ML-r2SCAN+rVV10 gives the cubic antiperovskite Ca3PN (110)/β-BaCu4S3 (011) interface an interface dipole Δ of -2.13 eV.

ML-r2SCAN+rVV10 gives Fm-3m Al(100) on P63mc BeO(0001)A an interface dipole Δ of 1.16 eV.

ML-r2SCAN+rVV10 gives the hexagonal Si3N4 (11-20)/B3 AlSb (110) interface an interface dipole Δ of 0.96 eV.

ML-r2SCAN+rVV10 gives the L12 VRh3 (110)/orthorhombic GeS (100) interface an interface dipole Δ of 0.13 eV.

ML-r2SCAN+rVV10 predicts that the orthorhombic Ba2In2O5 (100)/tetragonal Cu2HgGeS4 (001) interface has an interface dipole Δ of 0.25 eV.

ML-r2SCAN+rVV10 predicts that P-3m1 MgCl2(0001) on Pnma BaCO3(100) has an interface dipole Δ of -0.10 eV.

ML-r2SCAN+rVV10 predicts that the hexagonal Re (10-10)/monoclinic SrBiO3 (010) interface, fit 2 has an interface dipole Δ of 0.65 eV.

ML-r2SCAN+rVV10 gives I-42d AgInS2(101) on P-3m1 Ba5Nb4O15(0001) an interface dipole Δ of 1.94 eV.

ML-r2SCAN+rVV10 gives Pm-3m PbTiO3(100) on P42/mnm CoF2(100) an interface dipole Δ of -1.34 eV.

ML-r2SCAN+rVV10 predicts that the B1 KF (100)/1:2 ordered perovskite Ba3MgNb2O9 (01-11) interface has an interface dipole Δ of -2.09 eV.

ML-r2SCAN+rVV10 predicts that the cubic Bi4Si3O12 (110)/cubic GaSb (110) interface has an interface dipole Δ of -0.23 eV.

ML-r2SCAN+rVV10 predicts that the body-centered cubic Na (110)/tetragonal BaWO4 (101) interface has an interface dipole Δ of 1.74 eV.